Estimates for ideal, clean interfaces

Compound, Functional, Remark, Interfacial work of separation [J/m2]
Ag3Sn(100) (Pmmn) on a CdS(110) (F-43m) substrate, ML-estimated r²SCAN+rVV10, this method failed a lab check: work of separation, 0.75
P4/mcc TaTe4(100) on Cmcm VB(010), ML-estimated r²SCAN+rVV10, -, 2.29